Predictions of a model fitted to DFT for real and hypothetical materials (not first-principles results).

## Y6InTe3As3P4 (space group No. 107)
ML-r2SCAN meta-GGA results
plasma frequency ωp: 3.92 eV

## C7H6AgN5 (space group No. 14)
ML-r2SCAN and HSE06 results
static dielectric constant: 4.44

## Ba3TiRuO7 (space group No. 107)
ML-r2SCAN+U results
predicted band gap Eg: 0.00 eV

## NiAl (110)/La2SiO5 (100) interface
ML-r2SCAN+rVV10 with HSE06 band edges results
Schottky barrier to the conduction band: 2.45 eV

## Ag(111) on YF3(111) (β-YF3 structure)
ML-r2SCAN+rVV10 with HSE06 band edges results
Schottky barrier to the conduction band: 4.26 eV

## Sc2CrTi3 (space group No. 194)
ML-r2SCAN meta-GGA results
predicted band gap Eg: 0.00 eV

## Sc2Ir2Ga3Al (space group No. 8)
ML-r2SCAN meta-GGA results
plasma frequency ωp: 4.49 eV

## Cs2NaCu5Te6 (space group P42/nnm)
ML-r2SCAN meta-GGA results
bulk modulus B0: 32.1 GPa

## Zr4O5F (space group No. 111)
ML-r2SCAN meta-GGA results
modulus of rigidity (G): 106 GPa

## Bi3Se (space group No. 63)
ML-r2SCAN meta-GGA results
bulk modulus B0: 42.9 GPa

## Re(0001) on Ti-ended PbTiO3(100) (tetragonal perovskite structure)
ML-r2SCAN+rVV10 with HSE06 band edges results
Schottky barrier to the conduction band: 0.62 eV

## CaAl2SiN4 (space group No. 4)
ML-r2SCAN meta-GGA results
remark: without LO-TO splitting
highest phonon wavenumber at q = 0 (without LO–TO splitting): 927 1/cm

## MgCuSb (space group No. 216)
ML-PBEsol + spin-orbit coupling results
electron-phonon resistivity at 300 K: 22.5 uOhm cm

## ZnCl2 (space group No. 164)
ML-r2SCAN+rVV10, without spin-orbit coupling, over all directions results
electron effective mass: 0.41 m_0

## Sc3MgTi4 (space group R-3m)
ML-r2SCAN meta-GGA results
predicted band gap Eg: 0.00 eV

## PbZrxTi1−xO3 (x = 0.5)/BiScO3 on a (001) NdGaO3 substrate
an ML model of a dielectric-dependent hybrid + spin-orbit coupling results
remark: this method failed a lab check
conduction-band offset (second layer minus the first layer): 0.41 eV

## NaCa2 (space group No. 129)
ML-r2SCAN meta-GGA results
predicted band gap Eg: 0.00 eV

## Sc3GaTe2 (space group No. 139)
ML-r2SCAN meta-GGA results
E_form: -1.08 eV per atom

## glassy AsSbTe (atomic ratio As:Sb:Te = 55:19:26)
an ML model of a learned potential results
density: 5.44 g/cm³

## Ru2HfIn (space group No. 123), (100) surface plane
ML-r2SCAN meta-GGA results
workfunction: 3.93 eV

## K3Sc3CeS8 (space group No. 166)
ML-r2SCAN+rVV10 results
valence-band hole effective mass: 1.24 m_0

## Li2ZnO2 (space group No. 194)
ML-r2SCAN, quasi-harmonic to first order results
average linear CTE at 300 K (r2SCAN): 14.0 ×10⁻⁶ K⁻¹

## B12H8I2N2Pd (space group No. 44)
ML-r2SCAN+rVV10 results
E_form: -0.20 eV per atom

## La2OI3 (space group No. 12)
ML-HSE06 hybrid DFT results
predicted band gap Eg: 1.26 eV